{"compound": "Ge0.11Sb0.12Se0.62S0.15 glass", "method": "ML-r2SCAN+D3", "remark": "a learned potential made the glass", "predicted gap without tail states [eV]": 1.54}
{"compound": "SiTaYOxNy glass (Si:Ta:Y = 69:23:8, O:N = 82:18)", "method": "ML-DFT (r2SCAN)", "remark": "a learned potential made the glass", "predicted gap with tail states [eV]": 2.88}
{"compound": "Si0.55La0.45O1.775 glass", "method": "ML-hybrid DFT (HSE06)", "remark": "a learned potential made the glass", "predicted gap with tail states [eV]": 5.77}
{"compound": "ScSiOxNy glass (Sc:Si = 69:31, O:N = 66:34)", "method": "ML-DFT (r2SCAN)", "remark": "a learned potential made the glass", "predicted gap with tail states [eV]": 3.04}